- NiPdO₃ (P1̄, triclinic): ML-HSE06 predicted energy band gap 2.17 eV
- SrSnSe₃/SrTiO₃ on KNb₀.₅Sb₀.₅O₃(001): an ML model of a dielectric-dependent hybrid with spin–orbit coupling (remark: this method failed a lab check) band offset CBM(SrTiO₃) − CBM(SrSnSe₃) 0.31 eV
- Ta-terminated Ta₂AlC (0001)–Au (001) interface: ML-r²SCAN+rVV10 (remark: this method failed a lab check) interfacial cleavage energy 4.37 J m⁻²
- Sr0.5Pb0.5SnO3/PbZr0.25Ti0.75O3 on SrSnO3(001): an ML model of a dielectric-dependent hybrid with spin–orbit coupling (remark: this method failed a lab check) band offset CBM(PbZr₀.₂₅Ti₀.₇₅O₃) − CBM(Sr₀.₅Pb₀.₅SnO₃) -0.35 eV
- Ni2AuSe4 (P-1): ML-HSE06 predicted energy band gap 0.00 eV
- BAs (110) contacted by MoRh₃: ML-r2SCAN interfacial energy 1.11 J m⁻²
- amorphous Al92Si8 oxide: ML-r²SCAN with HSE06's shift (remark: a learned potential made the glass; this method failed a lab check) predicted Tauc optical gap 5.65 eV
- CaNi₄Be (P6/mmm, hexagonal): ML-r2SCAN electron-phonon resistivity at 300 K 15.2 μΩ·cm
- Sc₉Cu₇MoO₂₀ (C2/m, monoclinic): ML-r²SCAN, quasi-harmonic to first order r2SCAN-calculated average linear thermal expansivity at T = 300 K 4.2 ×10⁻⁶ K⁻¹
- BAs (110) contacted by CaSi: ML-r2SCAN interfacial energy -0.18 J m⁻²
- K₂V₂Cr₈P₂O₂₇ (Pc, monoclinic): ML-HSE06 optical dielectric constant 3.45
- Ba₂Si (Fm3̄m, cubic), (111) facet: ML-RPBE Ead of O using RPBE -1.17 eV